Compound; Symmetry; Theory; Hole mass [m_e]
Li3GaP2; Ibam; ML-r2SCAN; 0.59
Ca11ZnBi7As; P21/m; ML-r2SCAN+rVV10; 0.42
Li4AgTiO6; P1; ML-r2SCAN+U; 4.9
CsTbZnSe3; Cmcm; ML-r2SCAN+rVV10; 0.68
Ba4SnS5; I4/m; ML-r2SCAN+rVV10; 0.88
KSr2Ti3BiCl2O9; P-1; ML-r2SCAN+rVV10; 3.4
Th(CN2)2; Fddd; ML-r2SCAN; 1.48
Bi2CdO4; R-3m; ML-r2SCAN; 2.48
KGaCr4S8; Cmm2; ML-r2SCAN; 5.1
Rb3CaV2F9; P31m; ML-r2SCAN+U; 32.3
Cs4BeF6; P63/mcm; ML-r2SCAN; 12.3
CdMoO2(BiO4); P222; ML-r2SCAN+U; 5.4
RbCrP2O7; C2; ML-r2SCAN; 10.5
Sr3CeHf2P6; C2/m; ML-r2SCAN+rVV10; 0.58
TlPd2F5; Imma; ML-r2SCAN; 1.24
RaIr4S8; C2/m; ML-r2SCAN; 1.45